Estimates, from a fitted model

Each compound, then its ML-estimated volume per atom V₀ [Å³]
Mn<sub>3</sub>V<sub>2</sub>Ge<sub>3</sub>O<sub>12</sub> 10.9
Na<sub>2</sub>Cu<sub>2</sub>As<sub>2</sub>S<sub>7</sub>F<sub>2</sub> 21
CaTi(BO<sub>3</sub>)<sub>2</sub> 10.4
PrIn3Se6 26
Gd4Ge3Te12 31
Sr<sub>3</sub>CoO<sub>4</sub> 15.4
Rb<sub>4</sub>Li<sub>10</sub>MoP<sub>4</sub>O<sub>20</sub> 12.8
HgH<sub>4</sub>Te<sub>4</sub>(NO)<sub>2</sub> 18.1
LiPd<sub>3</sub>O<sub>4</sub> 10.8
YAg<sub>2</sub> 21
NiAg<sub>2</sub>H<sub>8</sub>S<sub>2</sub>O<sub>12</sub> 10.2
As<sub>5</sub>ClO<sub>10</sub> 15.0
RbBeH<sub>4</sub>NF<sub>4</sub> 11.6
NaSr2AlCoF11 13.2
SrAlO2F [P63/mmc] 11.8
Mg<sub>2</sub>C 13.5
Co<sub>6</sub>B<sub>5</sub>Pb<sub>2</sub>ClO<sub>15</sub> 11.6
Cd<sub>2</sub>AgNO<sub>5</sub> 13.3
Rb<sub>2</sub>GeTe<sub>3</sub> [#64] 40
Cr2H9 7.2
HAuCl<sub>4</sub>O<sub>12</sub> 14.5
LuCr<sub>6</sub>Si<sub>6</sub> 13.2
PrW6Sn8 20
Mo<sub>6</sub>SnBr<sub>14</sub> 29
Ba2TiIrO6 [C2/m] 13.2
CsPb<sub>0.74</sub>Ni<sub>0.26</sub>Br<sub>3</sub> 36
Ag<sub>3</sub>VSe<sub>2</sub>O<sub>2</sub> 20
TlFeHSO<sub>5</sub> [#11] 13.2
ZnC<sub>3</sub>PH<sub>7</sub>NO<sub>5</sub> 9.5
Dy6Mn8O49 15.6
NaMg2GaNiF10 11.5
Ta<sub>4</sub>Ti<sub>8.96</sub>Zr<sub>0.04</sub>I<sub>4</sub>O 19.6